amorphous Zr0.83Ba0.17O0.84N0.66
functional: ML-r2SCAN+rVV10
remark: a learned potential made the glass
Young's modulus: 112 GPa

amorphous Al68N24H8 (2.222 g/cc)
functional: ML-r2SCAN+rVV10
remark: a learned potential made the glass
Young's modulus: 126 GPa

amorphous Si85B9Hf6 oxide
functional: ML-r2SCAN+rVV10
remark: a learned potential made the glass
Young's modulus: 62 GPa

amorphous Al0.86Si0.11B0.03O0.64N0.61
functional: ML-r2SCAN+rVV10
remark: a learned potential made the glass
Young's modulus: 196 GPa

amorphous Zr0.72Hf0.1Si0.1Al0.08O1.65N0.2
functional: ML-r2SCAN+rVV10
remark: a learned potential made the glass
Young's modulus: 138 GPa

amorphous TiO2-Ga2O3-ZrO2 (13.6 mol% Ga2O3 and 13.6 mol% ZrO2, balance TiO2)
functional: ML-r2SCAN+rVV10
remark: a learned potential made the glass
Young's modulus: 123 GPa

amorphous Se49Ge19As18Te14
functional: ML-r2SCAN+rVV10
remark: a learned potential made the glass
Young's modulus: 16.4 GPa

amorphous SiO2-La2O3-ZrO2 (33.7 mol% ZrO2 and 20.5 mol% La2O3, balance SiO2)
functional: ML-r2SCAN+rVV10
remark: a learned potential made the glass
Young's modulus: 88 GPa

amorphous Te45Se44Ge11
functional: ML-r2SCAN+rVV10
remark: a learned potential made the glass
Young's modulus: 16.6 GPa

Nb38Fe37In20C5 glass
functional: ML-r²SCAN
remark: a learned potential made the glass; the modulus is about 15% above a fully relaxed glass's
Young's modulus: 103 GPa

amorphous Hf0.48Mg0.44Sr0.08O0.47N0.67
functional: ML-r2SCAN+rVV10
remark: a learned potential made the glass
Young's modulus: 130 GPa

amorphous La2O3-ZrO2-TeO2 (37.9 mol% La2O3 and 6.9 mol% TeO2, balance ZrO2)
functional: ML-r2SCAN+rVV10
remark: a learned potential made the glass
Young's modulus: 94 GPa

amorphous SnO2-HfO2-ZnO-SiO2 (17 mol% HfO2, 17 mol% ZnO and 2 mol% SiO2, balance SnO2)
functional: ML-r2SCAN+rVV10
remark: a learned potential made the glass
Young's modulus: 127 GPa

amorphous Zr50Al35B15
functional: ML-r²SCAN
remark: a learned potential made the glass; the modulus is about 15% above a fully relaxed glass's
Young's modulus: 116 GPa

amorphous Te39Ge32Se29
functional: ML-r2SCAN+rVV10
remark: a learned potential made the glass
Young's modulus: 19.5 GPa

amorphous Si0.45Y0.31Al0.24O1.09N0.42
functional: ML-r2SCAN+rVV10
remark: a learned potential made the glass
Young's modulus: 125 GPa

amorphous B38Cu32Ta19Si11
functional: ML-r²SCAN
remark: a learned potential made the glass; the modulus is about 15% above a fully relaxed glass's
Young's modulus: 178 GPa

amorphous Te68Sb22Ge10
functional: ML-r2SCAN+rVV10
remark: a learned potential made the glass
Young's modulus: 21.2 GPa

amorphous Sb21Zr26Se53
functional: ML-r2SCAN+rVV10
remark: a learned potential made the glass
Young's modulus: 37.7 GPa

amorphous Zr44Nb19Ta37
functional: ML-r²SCAN
remark: a learned potential made the glass; the modulus is about 15% above a fully relaxed glass's
Young's modulus: 82 GPa

amorphous Hf86Sc10Ni4 oxide
functional: ML-r2SCAN+rVV10
remark: a learned potential made the glass
Young's modulus: 149 GPa

amorphous Hf0.58Al0.42O1.66N0.09
functional: ML-r2SCAN+rVV10
remark: a learned potential made the glass
Young's modulus: 158 GPa

amorphous Ge42Se24As19Te15
functional: ML-r2SCAN+rVV10
remark: a learned potential made the glass
Young's modulus: 31.6 GPa

amorphous Hf32La30Zr23Al15 oxide
functional: ML-r2SCAN+rVV10
remark: a learned potential made the glass
Young's modulus: 116 GPa

amorphous HfO2-SiO2-La2O3 (27.5 mol% SiO2 and 9.9 mol% La2O3, balance HfO2)
functional: ML-r2SCAN+rVV10
remark: a learned potential made the glass
Young's modulus: 109 GPa

Co47Zr24B23Hf6 glass
functional: ML-r²SCAN
remark: a learned potential made the glass; the modulus is about 15% above a fully relaxed glass's
Young's modulus: 150 GPa

amorphous Sn0.52In0.48O1.76
functional: ML-r2SCAN+rVV10
remark: a learned potential made the glass
Young's modulus: 119 GPa

amorphous Ag0.2Si0.2Se0.6
functional: ML-r2SCAN+rVV10
remark: a learned potential made the glass
Young's modulus: 25.0 GPa

amorphous Si0.04C0.96 (3.284 g/cc)
functional: ML-r2SCAN+rVV10
remark: a learned potential made the glass
Young's modulus: 694 GPa

amorphous SiO2-Ta2O5-HfO2-La2O3 (28.9 mol% HfO2, 15.7 mol% Ta2O5 and 10.1 mol% La2O3, balance SiO2)
functional: ML-r2SCAN+rVV10
remark: a learned potential made the glass
Young's modulus: 83 GPa

amorphous Al2O3-ZnO-GeO2 (21.8 mol% ZnO and 10.1 mol% GeO2, balance Al2O3)
functional: ML-r2SCAN+rVV10
remark: a learned potential made the glass
Young's modulus: 146 GPa

amorphous Ca33Si25N23H19 (1.845 g/cc)
functional: ML-r2SCAN+rVV10
remark: a learned potential made the glass
Young's modulus: 54 GPa